Machine-learning estimates, not calculations

[estimated HSE06] alpha-Al2O3 [R-3c], C on O's site next to a vacancy of Al (remark: shallow levels aren't counted): transition level above valence band (-1/-3) = 4.65 eV
[ML-predicted HSE06] B1 magnesium oxide, complex formed by a substitutional scandium impurity at the magnesium site and an interstitial manganese atom (Sc_Mg–Mnᵢ) (remark: shallow levels aren't counted): transition level above valence band (+4/+3) = 1.14 eV
[ML-predicted HSE06] diamond cubic Si [Fd-3m], N on Si's site next to Pd on Si's site: binding energy (positive if they attract) (N_Si(+1) + Pd_Si(0) → N_Si–Pd_Si(+1)) = 1.5 eV
[ML-estimated HSE06] zinc-blende Si₀.₅Ge₀.₅, complex formed by a substitutional copper impurity at the silicon site and an interstitial nitrogen atom (Cu_Si–Nᵢ), ordered alloy: binding energy (positive if they attract) (Cu_Si(-1) + N_i(0) → Cu_Si–N_i(-1)) = 0.86 eV
[estimated HSE06] hafnia [Pca2₁, #29], complex formed by a substitutional calcium impurity at the hafnium site and a substitutional sodium impurity at the hafnium site (Ca_Hf–Na_Hf): binding energy (positive if they attract) (Ca_Hf(-2) + Na_Hf(-1) → Ca_Hf–Na_Hf(-3)) = 0.31 eV
[ML-HSE06] diamond-cubic germanium [Fd3̄m, #227], complex formed by a substitutional chlorine atom and a substitutional indium atom (Cl_Ge–In_Ge): binding energy (positive if they attract) (between neutral defects) = 1.84 eV
[ML-estimated HSE06] alpha-quartz germania, complex formed by a substitutional hafnium impurity at the germanium site and an interstitial vanadium atom: binding energy (positive if they attract) (Fermi level at mid-gap) = 0.27 eV
[ML-estimated HSE06] alpha-quartz silica, complex formed by an interstitial chromium atom and the oxygen self-interstitial (Crᵢ–Oᵢ): binding energy (positive if they attract) (Cr_i(+1) + O_i(-2) → Cr_i–O_i(-1)) = 3.39 eV
[ML-HSE06] β-silicon nitride [P6₃/m, #176], complex formed by a substitutional hafnium impurity at the silicon site and a substitutional lithium impurity at the silicon site (Hf_Si–Li_Si) (remark: shallow levels aren't counted): transition level above valence band (-1/-2) = 2.17 eV
[estimated HSE06] monoclinic zirconium dioxide, complex formed by a substitutional potassium impurity at the zirconium site and an interstitial hydrogen atom (K_Zr–Hᵢ): binding energy (positive if they attract) (K_Zr(+1) + H_i(+1) → K_Zr–H_i(+2)) = 0.28 eV
[surrogate HSE06] rutile titanium dioxide, complex formed by a substitutional arsenic impurity at the oxygen site and a substitutional strontium impurity at the titanium site (As_O–Sr_Ti): binding energy (positive if they attract) (Fermi level at mid-gap) = 1.01 eV
[surrogate HSE06] 2H-tungsten disulfide [P6₃/mmc, #194], complex formed by a substitutional calcium impurity at the tungsten site and antisite tungsten on the sulfur sublattice (Ca_W–W_S) (remark: shallow levels aren't counted): transition level below conduction band (-1/-2) = 0.69 eV